# Predictions of a model fitted to DFT for real and hypothetical materials (not calculations)

Task: estimate the ML-r2SCAN+rVV10 result for monoclinic CsGaS3 (cesium gallium sulfide) in P2_1/c.
Answer: bulk modulus B0 16.5 GPa

Q: What does ML-r2SCAN give for trigonal Sc4TiFe2O11 (scandium titanium iron oxide) in P-3c1?
A: The bulk modulus B0 is 199 GPa.

Q: What does ML-PBEsol give for SrLaY2S4 in P2/m?
A: The bulk modulus B0 is 85 GPa.

Q: What does ML-r2SCAN+rVV10 give for monoclinic SrInVO5 (strontium indium vanadium oxide) in C2/c?
A: The bulk modulus B0 is 86 GPa.